Machine-learning estimates, not calculations

Task: estimate the surrogate r2SCAN+rVV10 result for Be(0001) on Sr-ended SrMoO$_3$(001) (cubic perovskite structure) (remark: this method has passed no lab check, and failed one on pairs that react).
Answer: work of separation 1.33 J/m²

Task: estimate the surrogate r2SCAN+rVV10 result for AgMg(110) on B-ended TiB$_2$(0001) (aluminium diboride structure) (remark: this method has passed no lab check, and failed one on pairs that react).
Answer: work of separation 3.14 J/m²

Q: What does surrogate r2SCAN+rVV10 give for Ta(110) on VC(110) (rock salt structure) (remark: this method has passed no lab check, and failed one on pairs that react)?
A: The work of separation is 5.71 J/m².

Task: estimate the surrogate r2SCAN+rVV10 result for an orthorhombic K$_2$SO$_4$(100)/GaSe(0001) [P6$_3$/mmc] junction.
Answer: work of separation 0.15 J/m²

Q: What does surrogate r2SCAN+rVV10 give for Pm-3m TbHg(111) on P63/mmc Zn(10-10)?
A: The work of separation is 1.99 J/m².

Q: What does surrogate r2SCAN+rVV10 give for a tetragonal ZrAl$_3$(001)/monoclinic CuAl(10$\bar{1}$) junction?
A: The work of separation is 2.66 J/m².

Task: estimate the surrogate r2SCAN+rVV10 result for an orthorhombic SiSe$_2$(010)/tetragonal CuGaSe$_2$(101) junction.
Answer: work of separation 0.41 J/m²

Q: What does surrogate r2SCAN+rVV10 give for a tetragonal SrTiN$_2$(001)/tetragonal SnO(001) junction?
A: The work of separation is 0.52 J/m².